SrNb₂Al₂Cu₄Ag₃ (P6₃/mmc, hexagonal), (112̄2) facet by ML-r2SCAN => E_surf 1.4 J/m^2
Lu3GaS6 (Cmc21), (221) surface by ML-r2SCAN+rVV10 => E_surf 0.8 J/m^2